Na32Mn7TaO32 in P1, (0 2 1) surface by ML-r2SCAN+U => surface energy 0.56 J/m2
Sc11Rh4In9 in Cmmm, (2 0 1) surface by ML-r2SCAN => surface energy 1.31 J/m2
Na2PdO3 in C2/m, (1 3 1) surface by ML-r2SCAN => surface energy 1.07 J/m2
CuAu4Be in P4/mmm, (103) surface by ML-r2SCAN => surface energy 1.02 J/m2
PtCr2Te6 in P-31m, (0001) surface by ML-r2SCAN => surface energy 0.15 J/m2
K3SI in Pnma, (121) surface by ML-r2SCAN+rVV10 => surface energy 0.28 J/m2
alpha-bismuth tin oxide in Cc, (0 0 1) surface by ML-r2SCAN => surface energy 0.97 J/m2
Sr2ZnSn5Sb5 in I-43m, (110) surface by ML-r2SCAN+rVV10 => surface energy 0.55 J/m2
YbTaZrOs3ZnAl2 in Pmmn, (001) surface by ML-PBEsol => surface energy 1.50 J/m2
Ca2ZrSnN4 in P2/m, (31-1) surface by ML-r2SCAN => surface energy 0.99 J/m2
P5Sn3Te in P63/mcm, (11-22) surface by ML-r2SCAN => surface energy 0.27 J/m2
MgSc6ZnB2Pt2 in I4/mcm, (312) surface by ML-r2SCAN => surface energy 1.50 J/m2